However they are worded, all statements below give machine-learned estimates of the named method's results, not calculations or measurements. Some random noise has been added.

Within the ML-estimated HSE06 approximation, the defect binding energy (pair and separate parts all uncharged, positive means bound) for a substitutional Ti atom adjacent to the Na interstitial in silicon takes the value 0.9 eV.
We consider an interstitial Ag atom with Ta on the Si sublattice as its nearest neighbour in Si (Fd-3m), for which the ML-estimated HSE06 binding energy (separated minus paired, all defects neutral) is 1.22 eV.
The binding energy for a single Mn interstitial immediately neighbouring a single Ni atom replacing Ge in SiGe, ordered as zinc blende (the real alloy is random) (remark: all defects neutral), according to ML-estimated HSE06, is 1.8 eV.
The ML-estimated HSE06 number for the neutral binding energy (referenced to the two isolated neutral defects, positive if pairing is favoured) of the 1NN complex of a single Ca atom replacing Si with a single Pt interstitial in Si (Fd-3m) is 2.9 eV.
Within ML-estimated HSE06, the interstitial-to-cluster binding energy for a single C interstitial attached to a vacant site bordered by four In in substitutional positions in germanium (remark: all defects neutral) comes to 2.9 eV.
At the ML-estimated HSE06 level, the defect-defect binding energy for SiGe with the W interstitial sitting right next to a single La atom replacing Si (remark: all defects neutral) is 1.8 eV.
Note on Ge (Fd-3m) containing an extra Mn atom between lattice sites attached to a vacant site bordered by one Sn in substitutional positions: interstitial detachment energy (cost of moving the added interstitial far from the cluster, all species neutral) with ML-estimated HSE06 is 2.88 eV.
Here the association energy (energy released on pairing, with all species neutral) for substitutional vanadium on the Si site next to a vacancy on the Si sublattice in SiGe, ordered as zinc blende (the real alloy is random) is given by ML-estimated HSE06 as 2.4 eV.
If ML-estimated HSE06 is used for the 1NN complex of N on a host lattice site with one Au atom in an interstitial position in germanium, the resulting pair stabilization energy (energy saved by combining two neutral defects into a neutral complex) is 2.3 eV.
